Machine-learning estimates, not calculations

Task: estimate the ML-predicted r2SCAN+rVV10 result for BaSe(100) (Fm-3m) on top of GaO2H(100) (Pnma).
Answer: ideal work of separation (W_sep) 0.63 J/m2

Task: estimate the ML-predicted r2SCAN+rVV10 result for GaN(0001)A (P63mc) on top of Hf2N2S(0001) (P-3m1).
Answer: ideal work of separation (W_sep) 3.22 J/m2

Q: What does ML-predicted r2SCAN+rVV10 give for NbIr(100) (P4/mmm) on top of Ni3Sn4(001) (C2/m)?
A: The ideal work of separation (W_sep) is 3.82 J/m2.

Task: estimate the ML-predicted r2SCAN+rVV10 result for P63/mmc Pt2B(0001) on I222 Ag2BaSnSe4(001) (remark: this method failed a lab check: work of separation).
Answer: ideal work of separation (W_sep) 1.2 J/m2

Task: estimate the ML-predicted r2SCAN+rVV10 result for Ni3C(10-14) (R-3c) on top of Co(0001) (P63/mmc).
Answer: ideal work of separation (W_sep) 4.27 J/m2

Task: estimate the ML-predicted r2SCAN+rVV10 result for TiS3(001) (P21/m) on top of Ca4Bi2O(001) (I4/mmm).
Answer: ideal work of separation (W_sep) 0.6 J/m2

Task: estimate the ML-predicted r2SCAN+rVV10 result for C2/m TaTe2(20-1) on Ama2 Sr2SnS4(010) (remark: this method failed a lab check: work of separation).
Answer: ideal work of separation (W_sep) 0.37 J/m2

Q: What does ML-predicted r2SCAN+rVV10 give for PtSi(100) (Pnma) on top of InSe(0001) (R3m) (remark: this method failed a lab check: work of separation)?
A: The ideal work of separation (W_sep) is 0.41 J/m2.

Task: estimate the ML-predicted r2SCAN+rVV10 result for TiRu(110) (Pm-3m) on top of TbNiSb(110) (F-43m) (remark: this method failed a lab check: work of separation).
Answer: ideal work of separation (W_sep) 3.46 J/m2

Task: estimate the ML-predicted r2SCAN+rVV10 result for TiSe(10-10) (P63/mmc) on top of Rh(111) (Fm-3m).
Answer: ideal work of separation (W_sep) 3.06 J/m2

Task: estimate the ML-predicted r2SCAN+rVV10 result for NbSe3(10-1) (P21/m) on top of SiTe2(10-10) (P-3m1).
Answer: ideal work of separation (W_sep) 0.22 J/m2

Q: What does ML-predicted r2SCAN+rVV10 give for Ca(111) (Fm-3m) on top of SrWO4(112) (I41/a) (remark: this method failed a lab check: work of separation)?
A: The ideal work of separation (W_sep) is 1.23 J/m2.

Q: What does ML-predicted r2SCAN+rVV10 give for HoMg(100) (Pm-3m) on top of Ir3Si(001) (I4/mcm)?
A: The ideal work of separation (W_sep) is 4.71 J/m2.

Q: What does ML-predicted r2SCAN+rVV10 give for HoTe(100) (Fm-3m) on top of RbF(100) (Fm-3m) (remark: this method failed a lab check: work of separation)?
A: The ideal work of separation (W_sep) is 0.42 J/m2.

Q: What does ML-predicted r2SCAN+rVV10 give for TbTe(100) (Fm-3m) on top of NbB2(10-11) (P6/mmm)?
A: The ideal work of separation (W_sep) is 1.49 J/m2.

Q: What does ML-predicted r2SCAN+rVV10 give for Ru(10-10) (P63/mmc) on top of LaPd3(100) (Pm-3m)?
A: The ideal work of separation (W_sep) is 3.71 J/m2.

Q: What does ML-predicted r2SCAN+rVV10 give for MnIr(110) (P4/mmm) on top of AgScSe2(10-12) (P-3m1) (remark: this method failed a lab check: work of separation)?
A: The ideal work of separation (W_sep) is 2.09 J/m2.

Q: What does ML-predicted r2SCAN+rVV10 give for PrB6(111) (Pm-3m) on top of Ni3Sn4(100) (C2/m)?
A: The ideal work of separation (W_sep) is 2.13 J/m2.

Task: estimate the ML-predicted r2SCAN+rVV10 result for P63/mmc Ru(10-10) on Pnma K2SO4(001) (remark: this method failed a lab check: work of separation).
Answer: ideal work of separation (W_sep) 0.55 J/m2

Q: What does ML-predicted r2SCAN+rVV10 give for V3S(110) (I-42m) on top of Ta4N5(001) (I4/m)?
A: The ideal work of separation (W_sep) is 2.6 J/m2.

Q: What does ML-predicted r2SCAN+rVV10 give for P-3m1 CaCd2Sb2(0001) on P42/mnm TiO2(101)?
A: The ideal work of separation (W_sep) is 0.51 J/m2.

Task: estimate the ML-predicted r2SCAN+rVV10 result for MgI2(0001) (P-3m1) on top of BiF3(101) (Pnma).
Answer: ideal work of separation (W_sep) 0.21 J/m2

Q: What does ML-predicted r2SCAN+rVV10 give for Lu(10-10) (P63/mmc) on top of TaN(11-20) (P-6m2)?
A: The ideal work of separation (W_sep) is 3.79 J/m2.

Q: What does ML-predicted r2SCAN+rVV10 give for Mo(100) (Im-3m) on top of HoHg(100) (Pm-3m)?
A: The ideal work of separation (W_sep) is 3.52 J/m2.

Task: estimate the ML-predicted r2SCAN+rVV10 result for Nb(110) (Im-3m) on top of Sr2TiO4(110) (I4/mmm) (remark: this method failed a lab check: work of separation).
Answer: ideal work of separation (W_sep) 1.7 J/m2

Q: What does ML-predicted r2SCAN+rVV10 give for TaNi3(010) (Pmmn) on top of Ca2Sn(100) (Pnma) (remark: this method failed a lab check: work of separation)?
A: The ideal work of separation (W_sep) is 2.43 J/m2.

Task: estimate the ML-predicted r2SCAN+rVV10 result for Sr2SnS4(100) (Ama2) on top of InAs(110) (F-43m).
Answer: ideal work of separation (W_sep) 0.72 J/m2

Task: estimate the ML-predicted r2SCAN+rVV10 result for Ac(110) (Fm-3m) on top of MgSiAs2(101) (I-42d) (remark: this method failed a lab check: work of separation).
Answer: ideal work of separation (W_sep) 1.87 J/m2

Task: estimate the ML-predicted r2SCAN+rVV10 result for Im-3m W(110) on Pmmm KAuO2(011) (remark: this method failed a lab check: work of separation).
Answer: ideal work of separation (W_sep) 3.63 J/m2

Task: estimate the ML-predicted r2SCAN+rVV10 result for LaNi2(110) (Fd-3m) on top of FeNi3(100) (Pm-3m).
Answer: ideal work of separation (W_sep) 3.6 J/m2

Task: estimate the ML-predicted r2SCAN+rVV10 result for Ti3O(0001) (P-31c) on top of KF(100) (Fm-3m) (remark: this method failed a lab check: work of separation).
Answer: ideal work of separation (W_sep) 0.69 J/m2

Task: estimate the ML-predicted r2SCAN+rVV10 result for AlP(110) (F-43m) on top of SrMnO3(110) (Pm-3m).
Answer: ideal work of separation (W_sep) 1.88 J/m2